Every entry in this file is a machine-learned estimate of what the listed functional would return, not a calculated or measured result. Some random noise has been added.

The ML-predicted r2SCAN value of the minimum segregation energy (interface minus semiconductor interior, at the most favourable site) for one Be atom in place of a host Si atom at the buried interface of TaSn2-covered Si(001) (remark: an idealized interface) is -1.52 eV.
What does ML-predicted r2SCAN give for the bulk-to-interface segregation energy of Te occupying one Si site at the interface between Tl and SiGe(110) (remark: an idealized interface)? about -2.72 eV.
In this work, the solute segregation energy (energy with the dopant at its preferred interface site less that with it in the semiconductor) for the Mn_i defect placed at the Y-on-Si(111) interface (remark: an idealized interface) at the ML-predicted r2SCAN level is about -0.9 eV.
ML-predicted r2SCAN | a single N atom replacing Si at the interface of Si(110) with an overlayer of HfGe2 (C49) (remark: an idealized interface) | bulk-to-interface segregation energy | -2.8 eV
The ML-predicted r2SCAN functional places the segregation energy (negative when the best interface site is more stable than a site inside the semiconductor) for Al on the Si sublattice at the interface of amorphous HfO2 on Si(001) (remark: an idealized interface; a learned potential made the glass) at -1.0 eV.
ML-predicted r2SCAN puts the dopant segregation energy (best interface site relative to the semiconductor interior, negative if the interface is preferred) for one Mn atom in an interstitial position at the interface between VH2 and Si(001) (remark: an idealized interface) at -2.8 eV.
We report the ML-predicted r2SCAN interfacial segregation energy (energy at the preferred interface site, taking the semiconductor interior as zero) for Sb on the Si sublattice at an interface site in the Mo/Si(001) stack (remark: an idealized interface) as about -0.6 eV.
With exchange and correlation described by ML-predicted r2SCAN, the interfacial segregation energy for the Cr interstitial at the interface of Si(001) with an overlayer of ScGa2 (relaxed from COD 1523235) (remark: an idealized interface) is -2.17 eV.
